| compound | symmetry | case | functional | remark | charge-state transition level (0/1-) referenced to the VBM [eV] |
|---|---|---|---|---|---|
| LiLa2ScAg2Te6 | Cc, no. 9 | gallium substitutional on lanthanum | ML-r2SCAN+rVV10 with HSE06 band edges | further charges may be stable | 0.80 |
| P | Cmce, no. 64 | substitutional nitrogen dopant | ML-r2SCAN+rVV10 with HSE06 band edges | further charges may be stable | 0.42 |
| CdInPSe | R3m, no. 160 | magnesium substitutional on indium | ML-DFT-HSE06 | further charges may be stable | 0.03 |
| BaZn2(PO4)2 | P2_1/c, no. 14 | tellurium substitutional on oxygen | ML-DFT-HSE06 | further charges may be stable | 5.21 |
| ordered In0.5Al0.5N | Pna2_1, no. 33 | missing aluminum atom | ML-r2SCAN with HSE06 band edges | further charges may be stable | 1.96 |
| Sc3Ag3Sb4 | I-43d, no. 220 | germanium substitutional on antimony | ML-r2SCAN+rVV10 with HSE06 band edges | further charges may be stable | 0.00 |
| MgSc2Se4 | Fd-3m | Sb on Se's site | ML-r2SCAN with HSE06 band edges | further charges may be stable | 1.13 |
| ordered Cd0.5Zn0.5SiP2 | I-4, no. 82 | lithium substitutional on zinc | ML-r2SCAN with HSE06 band edges | further charges may be stable | 0.05 |
| Ga2SiSe | Pna2_1, no. 33 | silicon antisite on the selenium site | ML-DD-RSH-CAM | further charges may be stable | 0.26 |
| KTe3 | P-42_1m, no. 113 | bromine substitutional on tellurium | ML-r2SCAN+rVV10 with HSE06 band edges | further charges may be stable | 0.87 |
| Mg4Ta2S9 | I-43d, no. 220 | tantalum self-interstitial | ML-DFT-HSE06 | further charges may be stable | 2.38 |
| cubic HfW2O8 | - | titanium substitutional on tungsten | ML-DFT-HSE06 | further charges may be stable | 2.01 |
| CsNa4NbO5 | P-1, no. 2 | chromium substitutional on niobium | ML-DFT-HSE06 | further charges may be stable | 2.70 |
| InAs | F-43m, no. 216 | nickel substitutional on indium | ML-DFT-HSE06 | further charges may be stable | 0.10 |
| Sr2In2Se5 | P21/c | In vacancy | ML-DFT-HSE06 | further charges may be stable | 0.80 |
| ordered W0.5Mo0.5Se2 | P-6m2, no. 187 | silicon substitutional on tungsten | ML-DFT-HSE06 | further charges may be stable | 0.68 |
| AgMgAuHfO4 | Pmma | Sr on Ag's site | ML-r2SCAN with HSE06 band edges | further charges may be stable | 2.39 |
| C20H14Au2 | P-1, no. 2 | missing hydrogen atom | ML-DFT-HSE06 | further charges may be stable | 3.34 |
| Ca2GaSiP | P2_1/m, no. 11 | boron substitutional on silicon | ML-DFT-HSE06 | further charges may be stable | 0.10 |
| CuAlS2 | I-42d, no. 122 | titanium substitutional on aluminum | ML-r2SCAN with HSE06 band edges | further charges may be stable | 2.50 |
| ScAuSn | F-43m | Al on Sc's site | ML-DFT-HSE06 | further charges may be stable | 0.60 |
| Li2Bi2SeSCl4 | Cmcm, no. 63 | sulfur antisite on the chlorine site | ML-r2SCAN with HSE06 band edges | further charges may be stable | 0.27 |
| NaTe2O5(VO4) | P212121 | V vacancy | ML-DFT-HSE06 | further charges may be stable | 2.10 |
| ordered Ga0.75Al0.25Se | P6_3mc, no. 186 | magnesium substitutional on gallium | ML-r2SCAN+rVV10 with HSE06 band edges | further charges may be stable | 0.18 |
| KCuIr2S4 | P-3m1, no. 164 | missing potassium atom | ML-r2SCAN with HSE06 band edges | further charges may be stable | 0.08 |
| BaMnTeO6 | P312 | N on O's site | ML-DFT-HSE06 | further charges may be stable | 2.73 |
| AgCu2PS4 | Pmn2_1, no. 31 | nickel substitutional on silver | ML-DFT-HSE06 | further charges may be stable | 1.96 |
| Na2HgGeTe2S2 | C2, no. 5 | nitrogen substitutional on sulfur | ML-r2SCAN+rVV10 with HSE06 band edges | further charges may be stable | 0.56 |
| YBi2O4I | P4/mmm, no. 123 | magnesium substitutional on bismuth | ML-r2SCAN with HSE06 band edges | further charges may be stable | 0.19 |
| Ag2ZnGeTe4 | I-4 | Ag vacancy | ML-r2SCAN+rVV10 with HSE06 band edges | further charges may be stable | 0.03 |
| ordered Ge0.25Si0.75O2 | P3_221, no. 154 | aluminum substitutional on silicon | ML-r2SCAN with HSE06 band edges | further charges may be stable | 2.31 |
| Mg3Se2S | Cc, no. 9 | nitrogen substitutional on sulfur | ML-r2SCAN+rVV10 with HSE06 band edges | further charges may be stable | 1.03 |